Output of a DFT surrogate for known or invented materials.

Compound	Symmetry	Case	Theory	Remark	Result
Cu(001) on CaMoO4(001) (scheelite structure)	-	-	ML-r2SCAN+rVV10	this method failed a lab check	Young's contact angle 131 °
Sr2Cu2GeCO8	P-1	-	ML-r2SCAN+U	-	hole effective mass including the polaron correction 13.4 m_e
CsRbNa2O2	P4mm	-	ML-r2SCAN+rVV10 shifted to the HSE06 gap	-	Abbe no. 19.4
potassium pentafluorotellurate	Pbcm	-	ML-r²SCAN	-	integrated IR intensity (strongest peak) 353 km/mol
Ca3Ce2HfAs6	C2/m	-	ML-HSE06	-	predicted direct band gap 1.02 eV
C2H5CuINSe	P31c	-	ML-r2SCAN+rVV10 shifted to the HSE06 gap	-	n(589 nm) 2.15
K4TiO4	P-421c	-	ML-r²SCAN	-	refractive index 1.623
Ba3Ca3La2Fe2S2O10	P21/c	-	ML-r²SCAN	-	Debye temperature ΘD based on the mean phonon frequency ⟨ω⟩ 491 K
Bi2CoO3(SeO4)	Pbcm	-	ML-r2SCAN+U+rVV10	-	predicted volume deformation potential of the band gap aV 1.25 eV
Cs3Cr2Br9	P63/mmc	-	ML-r2SCAN+U+rVV10 shifted to the HSE06 gap	-	ideal PCE at 0.5 μm absorber thickness (direct transitions only) 3.0 %
MgAl2Se2Te2	R-3m	-	ML-r2SCAN+rVV10	-	universal elastic anisotropy index 1.59
Mg4Te3S	R3m	-	ML-r2SCAN and r2SCAN+rVV10	-	ionic contribution to the dielectric constant 2.33
Ac3Al5O12	Ia-3d	temp. 300 K	ML-r²SCAN	-	heat-capacity-weighted relative anharmonic linewidth (% of phonon frequency) 1.70
Ca3GeSi2O9	P-1	neutral oxygen monovacancy, O-rich conditions	ML-r²SCAN	-	formation energy before relaxation 5.2 eV
Mg2NiCl6	C2/m	-	ML-r2SCAN+U+rVV10	-	energy offset of the next same-spin conduction band 0.06 eV
GdCaCl6	C2/m	-	ML-r2SCAN+U+rVV10	-	energy offset of the next same-spin conduction band 1.82 eV
Mg2P2Se6	Pmm2	-	ML-r2SCAN shifted to the HSE06 gap + SOC	-	n(589 nm) 2.73
Ti3Pt/β-Ga2O3(001) contact	-	-	ML-r2SCAN with HSE06 band edges	this method failed a lab check	hole injection barrier 4.32 eV
Cu3Au-type NaPb3	-	-	ML-r²SCAN	-	inverse volume compressibility 37 GPa
Sr3Ag10Pd7F42	P63/m	-	ML-r2SCAN shifted to the HSE06 gap	-	Abbe no. 5.88
IrPt2Sb6	P-31m	-	ML-r²SCAN	-	E_coh (SOC) 3.93 eV/atom
TmCuP	P63/mmc	-	ML-r²SCAN	-	product of resistivity and electron mean free path along the least favourable axis 24.3 ×10⁻¹⁶ Ω m²
Sr3CaP8O24	P31m	-	ML-r²SCAN	-	mh* (ab plane) 15.4 m_e
Ca6Y3GaCu9Sb2	C2/m	-	ML-r²SCAN	-	root mean square (RMS) electron velocity on the Fermi surface 3.32 ×10⁵ m/s
In15GdO24	I212121	temp. 300 K	ML-r²SCAN	-	median relaxation time of heat-carrying phonons 37.5 ps
LiGeGdO4	I-4	-	ML-r2SCAN shifted to the HSE06 gap	-	refractive index at 589 nm (E ⊥ c) 1.83
NiThS2	P21/c	Mn on Ni's site, in the growth that favours it most	ML-r2SCAN+rVV10 with HSE06 band edges	further charges may be stable	defect formation energy of the +1 charge state for EF at the valence band edge 0.01 eV
Zn8Fe3PdPt5	R-3m	-	ML-r²SCAN	-	spin polarization at EF -20 %
Sc6Mg5Bi	Cmmm	-	ML-r²SCAN	-	daylight transmittance of a 10 nm film 28.1 %
CaNi(SO4)2	C2/m	at 300 K	ML-r2SCAN+U	-	κ_lat (c axis) 1.92 W/m-K
BaCa2P2	I4/mmm	-	ML-r²SCAN	-	elastic tensor component C66 29.0 GPa
SnPtGa4	Cmcm	-	ML-r²SCAN	-	electronic density of states at the Fermi level N(EF) 0.295 per eV per atom